Estimated by a model fitted to DFT

ML-estimated r2SCAN+rVV10 gives CaGeN2(001) (I-42d) with a SrNbO3(010) (Pnma) overlayer (remark: this method failed a lab check: work of separation) a work of separation of 3.37 J/m².
ML-estimated r2SCAN+rVV10 predicts that F-43m BeSe(110) on I23 Bi12SiO20(110) has a work of separation of 1.2 J/m².
ML-estimated r2SCAN+rVV10 predicts that magnesium silicon arsenide (101) (I-42d) with a titanium aluminide (110) (P4/mmm) overlayer (remark: this method failed a lab check: work of separation) has a work of separation of 1.81 J/m².
ML-estimated r2SCAN+rVV10 predicts that Bi2Te2Se(0001) (R-3m) with a zirconium monotelluride (11-20) (P-6m2) overlayer (remark: this method failed a lab check: work of separation) has a work of separation of 0.8 J/m².
ML-estimated r2SCAN+rVV10 predicts that InGaO3(0001) (P63/mmc) with a Pt3Ge(101) (I4/mcm) overlayer (remark: this method failed a lab check: work of separation) has a work of separation of 1.26 J/m².
ML-estimated r2SCAN+rVV10 predicts that pentatitanium trisilicide (0001) (P63/mcm) with a potassium(100) (Im-3m) overlayer has a work of separation of 0.94 J/m².
ML-estimated r2SCAN+rVV10 gives I4/mmm MoSi2(001) on Pnma TiSi(001) a work of separation of 2.94 J/m².
ML-estimated r2SCAN+rVV10 predicts that tantalum phosphide (001) (I41md) with a NbIr(101) (P4/mmm) overlayer has a work of separation of 4.85 J/m².
ML-estimated r2SCAN+rVV10 predicts that copper indium sulfide (101) (I-42d) with a niobium monoboride (111) (Cmcm) overlayer (remark: this method failed a lab check: work of separation) has a work of separation of 1.92 J/m².
ML-estimated r2SCAN+rVV10 gives P4/mbm V3B2(100) on Pnnm In4Se3(010) (remark: this method failed a lab check: work of separation) a work of separation of 2.03 J/m².
ML-estimated r2SCAN+rVV10 gives indium tantalate (110) (P2/c) with a hafnium oxide (010) (Pbca) overlayer a work of separation of 1.84 J/m².
ML-estimated r2SCAN+rVV10 predicts that strontium titanate (100) (Pm-3m) with a LaPd3(100) (Pm-3m) overlayer (remark: this method failed a lab check: work of separation) has a work of separation of 1.62 J/m².
ML-estimated r2SCAN+rVV10 predicts that nickel germanide (001) (Pnma) with a TaRu(101) (P4/mmm) overlayer has a work of separation of 3.35 J/m².
ML-estimated r2SCAN+rVV10 predicts that P4/mmm TiAlN2(001) [rock salt (100)] on Pa-3 RuTe2(100) (remark: this method failed a lab check: work of separation) has a work of separation of 1.62 J/m².
ML-estimated r2SCAN+rVV10 gives P-4m2 Si3Ge(110) [diamond structure (100)] on Cmc21 Sr2Nb2O7(010) a work of separation of 0.76 J/m².
ML-estimated r2SCAN+rVV10 gives BaCu4S3(010) (Cmcm) with a germanium(100) (Fd-3m) overlayer a work of separation of 0.89 J/m².